Surrogate-model predictions

According to ML-predicted HSE, B on Hf's site next to Si on Hf's site in monoclinic HfO2 (P21/c) has a binding energy (positive if they attract) (B_Hf(+1) + Si_Hf(+1) → B_Hf–Si_Hf(+2)) of 1.1 eV. According to ML-estimated HSE, a Mo atom occupying a Ga lattice site paired with a Li interstitial defect in β-gallium oxide (C2/m) (remark: shallow levels aren't counted) has a transition level below conduction band (+4/+3) of 3.13 eV. According to ML-predicted HSE, Ba on Al's site next to Y on Al's site in alpha-Al2O3 (R-3c) (remark: shallow levels aren't counted) has a transition level below conduction band (+2/+1) of 7.68 eV. According to ML-predicted HSE, an Al atom occupying a Si lattice site paired with a F atom occupying a C lattice site in 4H-silicon carbide (remark: shallow levels aren't counted) has a transition level above valence band (+2/0) of 1.56 eV.